Values estimated by a neural network for possibly hypothetical materials.

ML-r2SCAN gives the (150) surface of Ti2RhIr (Cmcm) a work function Φ of 4.01 eV.
ML-r2SCAN gives Y<sub>4</sub>AuSi<sub>3</sub> (No. 19) a predicted VBM–CBM gap of 0.00 eV.
ML-r2SCAN+rVV10 gives ZnGeAsP (No. 24) (temperature: 300) an isotopically pure average lattice thermal conductivity at 300 K (r2SCAN, BTE) of 25.6 W m⁻¹ K⁻¹.
ML-RPBE predicts that a (110)-oriented CaZn<sub>4</sub>Cd<sub>2</sub> surface (No. 139) has a C adsorption energy (RPBE) of 3.39 eV.
ML-HSE06 + spin-orbit coupling gives a GaAs<sub>1−x</sub>P<sub>x</sub> (x = 0.4375)/GaAs<sub>1−x</sub>P<sub>x</sub> (x = 0.9375) heterostructure, strained to InP (001) (remark: this method failed a lab check) a conduction-band offset (second layer minus the first layer) of -0.09 eV.
ML-r2SCAN predicts that Hf3Mo6C8 (P-31m) has a rigidity modulus of 177 GPa.
ML-r2SCAN+rVV10 with HSE06 band edges gives the point defect O<sub>As</sub> in Sr<sub>2</sub>MgAs<sub>2</sub> (No. 36) (optimal growth conditions for forming the defect) (remark: further charges may be stable) an E<sub>form</sub> (E<sub>F</sub> at midgap) of 1.60 eV.
ML-HSE06 gives Sr<sub>4</sub>PbSb (No. 15) a predicted VBM–CBM gap of 0.00 eV.
ML-r2SCAN+rVV10 predicts that amorphous antimony-tellurium-selenium (28 at.% Sb, 32 at.% Te and 40 at.% Se) (remark: a learned potential made the glass) has a modulus of elasticity in tension of 20.0 GPa.
ML-r2SCAN+rVV10 predicts that a (210)-oriented Se<sub>2</sub>O<sub>5</sub>F<sub>2</sub> surface (No. 114) has a γ<sub>surf</sub> of 0.15 J/m^2.
ML-r2SCAN predicts that CaLa<sub>4</sub>Y<sub>15</sub> (No. 123) has a rigidity modulus of 22.6 GPa.
an ML model of a dielectric-dependent hybrid + spin-orbit coupling gives a K<sub>x</sub>Na<sub>1−x</sub>NbO<sub>3</sub> (x = 0.5)/K<sub>0.5</sub>Ag<sub>0.5</sub>Ta<sub>0.75</sub>Sb<sub>0.25</sub>O<sub>3</sub> heterostructure, strained to K<sub>0.5</sub>Ag<sub>0.5</sub>Ta<sub>0.75</sub>Sb<sub>0.25</sub>O<sub>3</sub> (001) (remark: this method failed a lab check) a valence-band offset (first layer minus the second layer) of 0.14 eV.
ML-PBEsol + spin-orbit coupling gives NaTi<sub>2</sub>Te<sub>2</sub>Se (No. 194) an electrical resistivity at 300 K of 148 μΩ cm.
ML-r2SCAN gives largely disordered Cu3Zr on amorphous ZrO2 (remark: a learned potential made the glass; this method failed a lab check) an EWF of 3.71 eV.
ML-r2SCAN gives Ni<sub>2</sub>GeSi (No. 14) a rigidity modulus of 79 GPa.
ML-r2SCAN, quasi-harmonic to first order predicts that Y<sub>2</sub>As (No. 129) has an average linear CTE at 300 K (r2SCAN) of 11.0 10⁻⁶/K.